{"formula": "MgB3GeN5", "sg": "Pmn21, #31", "xc": "ML-r2SCAN", "r2SCAN electronic dielectric constant": 4.59}
{"formula": "ZrGeB2O2F13", "sg": "C2/m, #12", "xc": "ML-r2SCAN+rVV10", "mh* [m_0]": 28.1}
{"formula": "FeAs4", "sg": "C2221", "case": "Ge on As's site", "xc": "ML-r2SCAN with HSE06 band edges", "remark": "further charges may be stable", "transition level ε(1+/0) measured from the VBM [eV]": 0.33}
{"formula": "VGaSi2 (vanadium gallium silicide)", "sg": "Immm, #71", "case": "(110) face", "xc": "ML-r2SCAN", "workfunction [eV]": 4.50}
{"formula": "Sb2TeSe2", "sg": "R3m, #160", "xc": "ML-r2SCAN+rVV10", "mh* [m_0]": 0.284}
{"formula": "LiCu5Zr2O12", "sg": "Pn-3", "case": "(110) surface", "xc": "ML-r2SCAN", "E_surf [J m-2]": 1.22}
{"formula": "K3TaO2S2", "sg": "Fmm2", "xc": "ML-HSE06", "predicted band gap [eV]": 4.32}
{"formula": "Cr(SO4)F", "sg": "P4/mbm, #127", "case": "at 300 kelvin", "xc": "ML-r2SCAN+U", "κL (isotopically pure) [W/(m·K)]": 5.9}
{"formula": "HfZrAl2C2As2", "sg": "R-3m, #166", "xc": "ML-r2SCAN", "shear modulus [GPa]": 77}
{"formula": "Sc4COS2", "sg": "P2/m, #10", "xc": "ML-r2SCAN", "bulk modulus K [GPa]": 133}
{"formula": "monoclinic Ba2TiO4(001)/rhombohedral MgCN2(01-12) interface", "xc": "ML-r2SCAN+rVV10", "remark": "this method failed a lab check", "work of separation W_sep [J m-2]": 0.67}
{"formula": "intermetallic Ti8Ta2Nb", "sg": "C2/m, #12", "xc": "ML-r2SCAN", "E_form [eV atom⁻¹]": 0.09}